Approximate values from a learned model for real and hypothetical materials

With ML-r2SCAN+rVV10, we obtain for LiPbF3 (space group R3c) a modulus of rigidity (G) of 24.3 GPa.
With ML-DFT-r2SCAN, we obtain for a (101)-oriented Y$_5$Tl$_3$ surface (space group I4/mcm, No. 140) an E$_{vac}$ − E$_F$ of 3.44 eV.
Calculations on a (010)-oriented Fr$_2$WOF$_6$ surface (space group Cc, No. 9) with ML-DFT-r2SCAN yield a surface formation energy of 0.15 J/m2.
Calculations on the SrCaGe(100)/SrO(100) heterojunction with ML-r2SCAN+rVV10 with HSE06 band edges yield a barrier height for holes going from SrCaGe to SrO of 3.50 eV.
With ML-r2SCAN+rVV10, we obtain for C$_4$H$_2$Br$_2$N$_4$O$_2$ (space group C2/c, No. 15) an effective mass (holes) of 4.1 mₑ.
With ML-DFT-r2SCAN, we obtain for Sc3In2TaN6 (space group C2/m) a modulus of rigidity (G) of 118 GPa.
Calculations on the single-layer WSSe (S side down)/Al(110) interface with ML-r2SCAN+rVV10 yield a work of adhesion W$_{adh}$ for rigid separation of 0.59 J/m2.
Calculations on the (110) surface of RbSbS2 (space group C2/c) (from the bulk band edges) with ML-r2SCAN+rVV10 yield an IP of 3.78 eV.
With ML-DFT-r2SCAN, we obtain for Ca$_2$Cu$_{35}$Ag$_3$ (space group P$\bar{6}$m2, No. 187) a predicted VBM–CBM gap of 0.00 eV.
Calculations on amorphous Co49Te33Al18 oxide with ML-DFT-r2SCAN (remark: a learned potential made the glass) yield a predicted energy gap including band tails of 2.52 eV.
Calculations on Na3Y3TiS8 (space group R-3m) with ML-r2SCAN+rVV10 yield an effective mass (holes) of 0.89 mₑ.
With ML-DFT-r2SCAN, we obtain for In2AsN (space group P41212) an electron-phonon resistivity at 300 K of 60 uOhm cm.
Calculations on K$_4$Pd(PO$_4$)$_2$ (space group C2/m, No. 12) with ML-DFT-r2SCAN yield an optical dielectric constant of 2.61.
Calculations on Au incorporated on the O sublattice in Ca$_2$Al$_2$O$_5$ (space group Fmmm, No. 69) (in the growth that favours it most) with ML-r2SCAN with HSE06 band edges (remark: further charges may be stable) yield a formation energy with the Fermi level at midgap of 3.77 eV.
Calculations on an In$_{0.0625}$Ga$_{0.9375}$P/In$_{0.5}$Al$_{0.3125}$Ga$_{0.1875}$As heterostructure (substrate: GaAs(110)) with ML-HSE06 with spin–orbit coupling (remark: this method failed a lab check) yield a barrier height for holes going from In$_{0.0625}$Ga$_{0.9375}$P to In$_{0.5}$Al$_{0.3125}$Ga$_{0.1875}$As of -0.41 eV.
With ML-DFT-r2SCAN, we obtain for the (-121) surface of PtIn2Te5 (space group P1) a surface formation energy of 0.27 J/m2.
Calculations on a film of Eu on InAlP$_2$(001) with ML-DFT-r2SCAN yield a specific interfacial energy of -2.60 J/m2.
Calculations on Ge$_7$H$_{10}$N$_2$O$_6$ (space group P2$_1$, No. 4) with ML-r2SCAN+rVV10 yield an effective mass (holes) of 6.2 mₑ.
Calculations on amorphous silicon-tellurium (7 at.% Si and 93 at.% Te) with ML-r2SCAN+rVV10 (remark: a learned potential made the glass) yield a density of 5.48 g cm⁻³.
Calculations on amorphous germanium-tellurium-selenium (21 at.% Ge, 57 at.% Te and 22 at.% Se) with ML-r2SCAN+rVV10 (remark: a learned potential made the glass) yield a density of 5.11 g cm⁻³.
Calculations on Cu7HgTeI7 (space group R3m) with ML-DFT-r2SCAN yield a heat of formation of -0.19 eV/atom.
With ML-r2SCAN+D3, we obtain for amorphous gallium-germanium-antimony-sulfur (6 at.% Ga, 29 at.% Ge, 5 at.% Sb and 60 at.% S) (remark: a learned potential made the glass) a predicted band gap excluding tail states of 2.06 eV.
Calculations on BeIn$_2$GeAs$_2$P$_2$ (space group Pm, No. 6) with ML-DFT-r2SCAN yield a r2SCAN electronic dielectric constant of 11.4.
Calculations on the KBr(110)/CsS(011) heterojunction with ML-r2SCAN+rVV10 with HSE06 band edges yield a barrier height for holes going from KBr to CsS of -2.35 eV.